Machine-learning estimates, not calculations

According to ML-predicted r2SCAN+rVV10, Ba(110) on MgGa2O4(001) (spinel structure) (remark: this method failed a lab check: a work of adhesion's change between two substrates) has a W_sep of 1.2 J/m2.

At the ML-predicted r2SCAN+rVV10 level, orthorhombic BiTi8O7(010)/cubic SrS(100) (remark: this method failed a lab check: work of separation) shows a W_sep of 0.7 J/m2.

At the ML-predicted r2SCAN+rVV10 level, trigonal IrGe4(10-10)/FeB-type TiB(001) shows a W_sep of 3.4 J/m2.

According to ML-predicted r2SCAN+rVV10, cubic CoSi(111)/rhombohedral La4Ti3O12(01-12) (remark: this method failed a lab check: work of separation) has a W_sep of 1.4 J/m2.

According to ML-predicted r2SCAN+rVV10, Pnma ZrGe(010) on Fm-3m BaO(100) (remark: this method failed a lab check: work of separation) has a W_sep of 1 J/m2.

According to ML-predicted r2SCAN+rVV10, B2 LiTl(110)/rhombohedral PdCoO2(01-12) has a W_sep of 2 J/m2.

According to ML-predicted r2SCAN+rVV10, orthorhombic SrCaSi(100)/orthorhombic AlGaN2(110) [wurtzite (10-10)] has a W_sep of 1.7 J/m2.

At the ML-predicted r2SCAN+rVV10 level, cubic VH2(110)/cubic SrMg(100) shows a W_sep of 2.1 J/m2.

According to ML-predicted r2SCAN+rVV10, Fm-3m Pt(111) on Pm-3m ScAl3(111) has a W_sep of 4.7 J/m2.

At the ML-predicted r2SCAN+rVV10 level, P-31m Ta2N(0001) on R-3c AlF3(0001) (remark: this method failed a lab check: work of separation) shows a W_sep of 1.5 J/m2.

At the ML-predicted r2SCAN+rVV10 level, hexagonal Dy(0001)/trigonal PtSe2(0001) shows a W_sep of 2.5 J/m2.

At the ML-predicted r2SCAN+rVV10 level, P6222 TaGe2(0001) on Pmmn TaNi3(001) shows a W_sep of 4.3 J/m2.

According to ML-predicted r2SCAN+rVV10, Fm-3m Al(110) on Im-3m W(110) has a W_sep of 4.2 J/m2.

At the ML-predicted r2SCAN+rVV10 level, PbFCl-type LaSF(001)/monoclinic Li3TaO4(001) shows a W_sep of 0.9 J/m2.

At the ML-predicted r2SCAN+rVV10 level, orthorhombic CoB(210)/orthorhombic K2Se3(010) (remark: this method failed a lab check: work of separation) shows a W_sep of 1.4 J/m2.

According to ML-predicted r2SCAN+rVV10, Fm-3m Pd(100) on Imm2 Cu2SnTe3(121) has a W_sep of 2.5 J/m2.